According to ML-HSE06 + SOC, In0.1875Al0.0625Ga0.75As/AlAs (substrate: Ge(110)) (remark: this method failed a lab check) has a hole barrier from the first layer into the second of 0.65 eV.
At the ML-HSE06 + SOC level, In0.125Al0.4375Ga0.4375N/In0.0625Al0.625Ga0.3125N (substrate: AlN(0001)) (remark: this method failed a lab check) shows a hole barrier from the first layer into the second of 0.27 eV.
According to ML-HSE06 + SOC, InxGa1−xAs (x = 0.5)/Al0.25Ga0.75As0.5625P0.4375 (substrate: AlAs(001)) (remark: this method failed a lab check) has a hole barrier from the first layer into the second of 0.43 eV.
According to ML-HSE06 + SOC, AlAs0.1875P0.8125/Al0.375Ga0.625As on GaAs(001) (remark: this method failed a lab check) has a hole barrier from the first layer into the second of -0.63 eV.
At the ML-HSE06 + SOC level, GaAs1−xSbx (x = 0.3125)/Al0.125Ga0.875As0.1875Sb0.8125 (substrate: InP(001)) (remark: this method failed a lab check) shows a hole barrier from the first layer into the second of -0.29 eV.
At the ML-HSE06 + SOC level, Hg0.25Cd0.6875Mg0.0625Te/AlAs1−xSbx (x = 0.5625) (substrate: InSb(110)) (remark: this method failed a lab check) shows a hole barrier from the first layer into the second of -0.35 eV.
According to ML-HSE06 + SOC, GaAs1−xSbx (x = 0.875)/InxAl1−xAs (x = 0.5) (substrate: GaSb(001)) (remark: this method failed a lab check) has a hole barrier from the first layer into the second of 0.67 eV.
According to ML-HSE06 + SOC, AlAs1−xSbx (x = 0.625)/Ge1−xSnx (x = 0.125) (substrate: InP(110)) (remark: this method failed a lab check) has a hole barrier from the first layer into the second of -0.60 eV.
According to ML-HSE06 + SOC, ZnO/In0.1875Ga0.8125N on Cd0.25Zn0.75O(0001) (remark: this method failed a lab check) has a hole barrier from the first layer into the second of -0.11 eV.
According to ML-HSE06 + SOC, InxGa1−xAs (x = 0.5625)/ZnxMg1−xSe (x = 0.625) (substrate: InP(110)) (remark: this method failed a lab check) has a hole barrier from the first layer into the second of 1.23 eV.
According to ML-HSE06 + SOC, In0.25Al0.75Sb/GaAs0.0625Sb0.9375 on ZnTe(001) (remark: this method failed a lab check) has a hole barrier from the first layer into the second of -0.20 eV.
At the ML-HSE06 + SOC level, GaAs/InxGa1−xP (x = 0.6875) (substrate: GaAs(110)) (remark: this method failed a lab check) shows a hole barrier from the first layer into the second of 0.35 eV.